formula  functional  remark  Young's modulus [GPa]
amorphous Ta45Zn35Ge20 oxide  ML-r2SCAN+rVV10  a learned potential made the glass  87
amorphous (TiO₂)₀.₅₉₁(Ga₂O₃)₀.₁₃₆(ZrO₂)₀.₁₃₆(GeO₂)₀.₁₃₆  ML-r2SCAN+rVV10  a learned potential made the glass  114
amorphous Si₁₅Se₇₇S₈  ML-r2SCAN+rVV10  a learned potential made the glass  11.4
amorphous Fe₃₂H₆₈ (mass density 1.679 g cm⁻³)  ML-r2SCAN+rVV10  a learned potential made the glass  84
amorphous Si49Zr42Al9 oxide  ML-r2SCAN+rVV10  a learned potential made the glass  88
amorphous (HfO₂)₀.₇₉₅(Sc₂O₃)₀.₂₀₅  ML-r2SCAN+rVV10  a learned potential made the glass  147
Mo₆₀Al₂₁Ni₁₁Pb₈ glass  ML-r2SCAN meta-GGA  a learned potential made the glass; the modulus is about 15% above a fully relaxed glass's  138
amorphous (SiO₂)₀.₆₉₄(GeO₂)₀.₂₆₉(Li₂O)₀.₀₃₆  ML-r2SCAN+rVV10  a learned potential made the glass  62
amorphous (ZnO)₀.₆₆₃(In₂O₃)₀.₁₆₃(SiO₂)₀.₁₄(SnO₂)₀.₀₃₅  ML-r2SCAN+rVV10  a learned potential made the glass  96
amorphous Zn₀.₇₇B₀.₂₃O₀.₈₂₅N₀.₁₉₃  ML-r2SCAN+rVV10  a learned potential made the glass  85
Co₇₀Mn₉Pd₈B₁₃ glass  ML-r2SCAN meta-GGA  a learned potential made the glass; the modulus is about 15% above a fully relaxed glass's  148
amorphous (GeO₂)₀.₄₁(BaO)₀.₂₉(ZrO₂)₀.₂₁(SiO₂)₀.₀₉  ML-r2SCAN+rVV10  a learned potential made the glass  63
amorphous Zn77Si12W11 oxide  ML-r2SCAN+rVV10  a learned potential made the glass  80
amorphous Mn47Si42Ge11 oxide  ML-r2SCAN+rVV10  a learned potential made the glass  55
amorphous In₉Sb₈Se₈₃  ML-r2SCAN+rVV10  a learned potential made the glass  17.1
amorphous (In₂O₃)₀.₈₀₆(SiO₂)₀.₁₄₈(Ga₂O₃)₀.₀₄₆  ML-r2SCAN+rVV10  a learned potential made the glass  105
amorphous Hf₀.₅₄Sc₀.₃₅Si₀.₁₁O₀.₇₃N₀.₇₃  ML-r2SCAN+rVV10  a learned potential made the glass  155
amorphous Ta₀.₆₅Al₀.₁₈Si₀.₁₇O₀.₈₉₄N₀.₈₉₄  ML-r2SCAN+rVV10  a learned potential made the glass  145
amorphous (SnO₂)₀.₆₅₂(Al₂O₃)₀.₁₂₄(SiO₂)₀.₂₂₅  ML-r2SCAN+rVV10  a learned potential made the glass  117
Fe₆₅Ta₄P₃₁ glass  ML-r2SCAN meta-GGA  a learned potential made the glass; the modulus is about 15% above a fully relaxed glass's  156
amorphous Sb67Ge10Te17Se6  ML-r2SCAN+rVV10  a learned potential made the glass  29.4
amorphous Si79Ni21 oxynitride with 31% N  ML-r2SCAN+rVV10  a learned potential made the glass  115
amorphous (Al₂O₃)₀.₃₉₉(ZrO₂)₀.₂₂₄(TiO₂)₀.₂₁(SrO)₀.₁₆₈  ML-r2SCAN+rVV10  a learned potential made the glass  120
amorphous Al₀.₇Hf₀.₃O₁.₄₃₇N₀.₁₄₂  ML-r2SCAN+rVV10  a learned potential made the glass  161